compound, symmetry, system, theory, result
Ba6TeO2S3, Imma, temp. 300 K, ML-r²SCAN+rVV10, median lifetime (heat carriers) 8.3 ps
C6H18SSi2, C2/c, -, ML-r²SCAN, highest phonon frequency 3270 cm-1
Ag4BaFr2Br7Cl, C2, -, ML-r²SCAN+rVV10, hole mass (along c) 1.89 m_e
SnY2Te, I4_1/amd, -, ML-r²SCAN+rVV10, absorption of a small sphere in water (400 to 700 nm) 15.3 μm²/μm³
ZrHgNa2S4, I-42m, -, ML-r²SCAN+rVV10, distance to the next conduction band 0.73 eV
Sc2PS5, P1, -, ML-r²SCAN+rVV10 shifted to the HSE06 gap, estimated onset above band gap 0.191 eV
Ba2Pd4ZnAg3, P-4m2, -, ML-r²SCAN, resistivity times mean free path along best axis 21.5 ×10⁻¹⁶ Ω m²
BaSrAu2P2, P-3m1, -, ML-r²SCAN, mean interband ε2 from 800 to 2500 nm 7.4
AgSr2F6, P-1, -, ML-r²SCAN, highest phonon frequency 453 cm-1
Sn4AgNi3La2, P-4m2, -, ML-r²SCAN, spin polarisation at Fermi level -1 %
Ru5V3, Im-3m, -, ML-r²SCAN, lowest plasmon 10.3 eV
ScYCa2Te5, Cmc2_1, -, ML-r²SCAN+rVV10 shifted to the HSE06 gap, birefringence at 589 nm 0.226